ML-r2SCAN with HSE06 band edges predicts that a substitutional Al impurity at the Mg site in ordered Mg₀.₈Zn₀.₂O (space group C2/m) (at the allowed chemical potentials that minimize its formation energy) (remark: further charges may be stable) has a formation energy with Fermi level in mid gap of 0.1 eV.

an ML model of the study of a defect (r2SCAN, against HSE06's band edges) gives As on Se's site in PbDyCuSe3 (space group Pnma) (remark: further charges may be stable) a defect's formation energy in mid-gap, under the growth that favours it of 0.5 eV.

ML-r2SCAN with HSE06 band edges gives a substitutional As impurity at the Se site in Cu₂CdSiSeS₃ (space group Cm) (at the allowed chemical potentials that minimize its formation energy) (remark: further charges may be stable) a formation energy with Fermi level in mid gap of 0.9 eV.

ML-r2SCAN+rVV10 with HSE06 band edges gives a substitutional Sn impurity at the Te site in ordered ZnTe₀.₂₅Se₀.₇₅ (space group P4̄3m) (at the allowed chemical potentials that minimize its formation energy) (remark: further charges may be stable) a formation energy with Fermi level in mid gap of 2.1 eV.

an ML model of the study of a defect (r2SCAN, against HSE06's band edges, with one trapped carrier's self-interaction removed) predicts that La on Ti's site in NaPb2NdTi4O12 (space group Pm) (remark: further charges may be stable) has a defect's formation energy in mid-gap, under the growth that favours it of 1.7 eV.

an ML model of the study of a defect (r2SCAN, against HSE06's band edges) predicts that a substitutional N impurity at the S site in calcium monosulfide (space group Fm3̄m) (remark: further charges may be stable) has a defect's formation energy in mid-gap, under the growth that favours it of 1.4 eV.

ML-r2SCAN+rVV10 with HSE06 band edges gives Ba on the Cd site in BaCd₂Sb₂ (space group P3̄m1) (at the allowed chemical potentials that minimize its formation energy) (remark: further charges may be stable) a formation energy with Fermi level in mid gap of 1.6 eV.

an ML model of the study of a defect (r2SCAN, against HSE06's band edges) predicts that a H interstitial defect in hafnium(IV) oxide (space group P2₁/c) (remark: further charges may be stable) has a defect's formation energy in mid-gap, under the growth that favours it of 1.1 eV.